ML-r2SCAN predicts that Li8Al6Ti6TaNb9O50 in P1 has a formation energy of -3.01 eV/atom.